Surrogate-model predictions for known or invented materials (not calculations).

Task: estimate the ML-HSE06 result for Be-site Zr (Zr_Be) in BeCN₂ (space group I4̄m2) (remark: further charges may be stable).
Answer: transition level above valence band (0/-1) 3.85 eV